# Values estimated by a neural network for materials that may not exist (not calculations)

We ran ML-r2SCAN+rVV10 on the (100) surface of Ba8InBiPtN2 (space group Pmmn) and found that its vacuum work function is 2.3 eV.